Surrogate-model predictions

Crystal  Functional  Remark  Result
tantalum(110) on top of Sr3BiN(110)  surrogate r2SCAN+rVV10  this method failed a lab check: work of separation  work of separation per unit area 0.95 J m-2
Ba2HfS4(001) on top of tin telluride (100)  surrogate r2SCAN+rVV10  -  work of separation per unit area 0.5 J m-2
TaNi3(010) on top of cadmium telluride (110)  surrogate r2SCAN+rVV10  this method failed a lab check: work of separation  work of separation per unit area 2.08 J m-2
platinum(001) on a cobalt monosilicide (001) substrate  surrogate r2SCAN+rVV10  this method has passed no lab check, and failed one on pairs that react  interface separation energy 4.18 J m-2